At the ML-r2SCAN+rVV10 level, ZnInGaSnSb4 in Cmmm, no. 65 shows a bulk modulus of 49.1 GPa.

At the ML-r2SCAN meta-GGA level, the (100) surface of Lu2MgO4 in Fd-3m shows an ionization potential (IP) of 5.04 eV.

At the ML-HSE06+SOC level, the In0.1875Ga0.8125P–Al0.0625Ga0.9375As0.1875Sb0.8125 heterointerface, pseudomorphic on In0.8125Ga0.1875P(001) (remark: this method failed a lab check) shows a conduction-band offset (Al0.0625Ga0.9375As0.1875Sb0.8125 minus In0.1875Ga0.8125P) of 0.22 eV.

According to ML-r2SCAN+rVV10 on a learned potential's paths, Te migration by the vacancy mechanism in SnTe in Pnma (charge: -2, path: the easiest) has a diffusion barrier of 0.50 eV.

According to ML-DD-RSH-CAM, N substituting for Se in ordered WSe0.5S1.5 in Pm, no. 6 (remark: further charges may be stable) has a (1-/0) level relative to the valence band maximum of 0.13 eV.

According to an ML model of the study of adsorption in HSE06+D4 (starting from r2SCAN's structures), the Ba3Pb2O7 (100) surface in P2_1, no. 4 has an E_ads(F) from HSE06+D4 of 0.68 eV.

According to ML-r2SCAN+rVV10 with HSE06 band edges, Ta(110) (Im-3m)/Cu2CdGeTe4(001) (I-42m) (remark: this method failed a lab check) has an electron injection barrier of 0.35 eV.

According to ML-r2SCAN meta-GGA, Zr2Mn3Hg in R-3m, no. 166 has an E_f of -0.13 eV atom⁻¹.